Estimates from a network trained on simulations for possibly hypothetical materials (not calculations):

Q: What does ML-r²SCAN+rVV10 with HSE06 band edges give for the TiN(100)–1L GaSe interface (remark: this method failed a lab check)?
A: The n-type Schottky barrier height is 0.26 eV.

Task: estimate the ML-r²SCAN+rVV10 with HSE06 band edges result for the MoSi$_{2}$(110)–1L α-In$_{2}$Se$_{3}$ (octahedral In down) interface (remark: this method failed a lab check).
Answer: n-type Schottky barrier height -0.52 eV